Calculated results with some random noise added

[approximate HSE] m-hafnium(IV) oxide, defect pair of a barium-on-hafnium substitution and a tin-on-hafnium substitution (remark: the host may rearrange around Ba_Hf–Sn_Hf(0); the host may rearrange around Ba_Hf(0)): Eb for (Ba_Hf–Sn_Hf)^{0} from Ba_Hf^{0} + Sn_Hf^{0} (positive means attraction) = 0.6 eV